Machine-learning estimates, not calculations

ML-estimated r2SCAN+rVV10 predicts that Pm-3m ZrIr3(100) on C2/m TiO(20-1) has a work of separation of 4.26 J/m². ML-estimated r2SCAN+rVV10 predicts that ZnSnP2(101) covered by Mg(0001) (remark: this method failed a lab check: work of separation) has a work of separation of 1.29 J/m². ML-estimated r2SCAN+rVV10 gives PbS(100) covered by CoSi(100) (remark: this method failed a lab check: work of separation) a work of separation of 1.46 J/m². ML-estimated r2SCAN+rVV10 gives RhSi(111) covered by Cu(111) a work of separation of 3.34 J/m². ML-estimated r2SCAN+rVV10 predicts that P6/mmm LaZn5(10-10) on I4/mmm Gd2BiO2(001) has a work of separation of 2.28 J/m². ML-estimated r2SCAN+rVV10 gives Fm-3m Co2MnSi(111) on Im-3m Na(111) a work of separation of 1.65 J/m². ML-estimated r2SCAN+rVV10 gives Be(0001) on NbO(110) (niobium monoxide structure) (remark: this method has passed no lab check, and failed one on pairs that react) a work of separation of 2.89 J/m². ML-estimated r2SCAN+rVV10 predicts that Hf(0001) in contact with calcite-type MgCO3(10−14) (remark: this method failed a lab check: a work of adhesion's change between two substrates) has a work of separation of 0.91 J/m². ML-estimated r2SCAN+rVV10 gives NdMg2(100) covered by In(101) a work of separation of 1.84 J/m². ML-estimated r2SCAN+rVV10 gives Zr2Se(100) covered by LaMg3(110) a work of separation of 1.54 J/m². ML-estimated r2SCAN+rVV10 predicts that cubic ZrO2(110) covered by BaBiO3(111) has a work of separation of 1.95 J/m². ML-estimated r2SCAN+rVV10 gives Mo5Si3(110) covered by Mo3Ga(110) a work of separation of 5.14 J/m². ML-estimated r2SCAN+rVV10 predicts that Cmcm TiSi2(010) on I4/mmm TiAl3(001) has a work of separation of 3.57 J/m². ML-estimated r2SCAN+rVV10 gives CuS2(110) covered by NbSe3(001) a work of separation of 0.45 J/m². ML-estimated r2SCAN+rVV10 predicts that MoO3(100) covered by Ti2GaN(0001) (remark: this method failed a lab check: work of separation) has a work of separation of 4.85 J/m². ML-estimated r2SCAN+rVV10 predicts that Mg2PN3(100) covered by Ta2Ni(110) (remark: this method failed a lab check: work of separation) has a work of separation of 2.22 J/m².